These calculated values have been blurred a little, so none is exact.

Density functional theory with approximate DFT-HSE06 puts the binding energy of the complex for V_Si^× + H_i′ -> (V_Si-H_i)′ (positive means attraction) for interstitial H complexed with a vacancy on the Si sublattice in 3C-SiC (F-43m, No. 216) (remark: v_Si–H_i can rearrange into a lower defect; v_Si can rearrange into a lower defect) at 4.51 eV.
We consider a C dopant on an As site complexed with a Be dopant on an Al site in zinc-blende AlAs (F-43m, No. 216), for which the approximate DFT-r2SCAN binding energy of the complex for Be_Al′ + C_As′ -> (Be_Al-C_As)′′ (positive means attraction) is about -1.06 eV.
The value we adopt for the approximate DFT-r2SCAN binding energy of the complex for C_O′′ + Ti_Hf^× -> (C_O-Ti_Hf)′′ (positive means attraction) of a Ti dopant on a Hf site complexed with a C dopant on an O site in monoclinic ordered Hf0.5Zr0.5O2 (Pc, No. 7, modeled as an ordered alloy) is about 0.61 eV.
We report the approximate DFT-HSE06 binding energy of the complex for n-type limit, E_F = E_c (positive means attraction) for Sn on Si's site next to a vacancy of Si in alpha-quartz SiO2 (P3221) (remark: Sn_Si–v_Si(-4) may not be converged; Sn_Si–v_Si can rearrange into a lower defect; v_Si(-4) may not be converged) as about 0.56 eV.
For reference, the approximate DFT-r2SCAN binding energy of the complex for Sn_C^× + V_C^•• -> (Sn_C-V_C)^•• (positive means attraction) for Sn on C's site next to a vacancy of C in C (Fd-3m) is 9.6 eV.
Approximate DFT-r2SCAN puts the binding energy of the complex for Mg_Hf′′ + V_O′′ -> (Mg_Hf-V_O)′′′′ (positive means attraction) for a vacancy on the O sublattice complexed with a Mg dopant on a Hf site in ferroelectric orthorhombic HfO2 at about -0.68 eV.
System: interstitial H complexed with Ga on the Sb site in zinc-blende GaSb (F-43m, No. 216) (remark: the host may rearrange around H_i(-1)); functional: approximate DFT-HSE06; binding energy of the complex for n-type limit, E_F = E_c (positive means attraction): 0.4 eV.
For O on N's site next to O on N's site in wurtzite GaN (P63mc), the binding energy of the complex for O_N^• + O_N^• -> (O_N-O_N)^•• (positive means attraction) expected from approximate DFT-r2SCAN is -0.50 eV.
As for a Sr dopant on a Hf site complexed with a F dopant on an O site in o-HfO2 (Pca21, No. 29) (remark: the host may rearrange around F_O–Sr_Hf(+2); the host may rearrange around Sr_Hf(+1)), the binding energy of the complex for F_O^• + Sr_Hf^• -> (F_O-Sr_Hf)^•• (positive means attraction) with approximate PBE0 comes out at about 0.5 eV.
Modelling Be on Ga's site next to Zn on Ga's site in wurtzite GaN (P63mc) with approximate DFT-HSE06, one finds that the binding energy of the complex for Be_Ga′ + Zn_Ga′ -> (Be_Ga-Zn_Ga)′′ (positive means attraction) is -0.5 eV.
Approximate DFT-r2SCAN puts the binding energy of the complex for F_O^× + H_i′ -> (F_O-H_i)′ (positive means attraction) for interstitial H complexed with a F dopant on an O site in tetragonal ZrSiO4 (I41/amd, No. 141) at 1.55 eV.
Using approximate DFT-HSE06, we find that the binding energy of the complex for Be_Si′′ + Sc_Si′ -> (Be_Si-Sc_Si)′′′ (positive means attraction) for a Sc dopant on a Si site complexed with a Be dopant on a Si site in 4H-SiC (remark: Be_Si–Sc_Si can rearrange into a lower defect) is about -0.9 eV.
